compound	functional	contact potential [eV]
L10 NbIr (101)/cubic Sc3InN (111) stack	ML-r2SCAN+rVV10	0.14
C2/m Ni3Sn4(20-1) on Pm-3m TaIr3(110)	ML-r2SCAN+rVV10	-0.20
hexagonal lanthanum (0001)/cubic ZrIr3 (111) stack	ML-r2SCAN+rVV10	-1.39
P63/mmc Hf2S(0001) on P6/mmm LaGa2(0001)	ML-r2SCAN+rVV10	0.19
L12 CuAu3 (111)/fluorite-type nickel disilicide (111) stack	ML-r2SCAN+rVV10	0.48
cubic TmMg (111)/cubic V3Sb (110) stack	ML-r2SCAN+rVV10	-0.76
I41/amd Sn(100) on Fm-3m Co2MnNi(110), fit 2	ML-r2SCAN+rVV10	-0.77
cubic scandium monosulfide (100)/cubic LaCd (110) stack, lattice match 3	ML-r2SCAN+rVV10	-0.53
Fm-3m Fe3Si(111) on Fm-3m Cu(110)	ML-r2SCAN+rVV10	-0.61
monoclinic Ir4Si5 (001)/fcc copper (110) stack, lattice match 2	ML-r2SCAN+rVV10	0.00
hexagonal thulium (0001)/monoclinic niobium diarsenide (10-1) stack	ML-r2SCAN+rVV10	-1.65
fluorite-type nickel disilicide (111)/cubic LaPd3 (110) stack	ML-r2SCAN+rVV10	0.45
body-centered tetragonal indium (101)/C15 HfMo2 (111) stack	ML-r2SCAN+rVV10	-0.70
hexagonal ZrNi3 (0001)/hexagonal ruthenium (10-11) stack	ML-r2SCAN+rVV10	-0.30
fcc cobalt (111)/cubic niobium-germanium (111) stack	ML-r2SCAN+rVV10	1.26
fcc aluminum (100)/orthorhombic nickel monosilicide (011) stack	ML-r2SCAN+rVV10	-0.41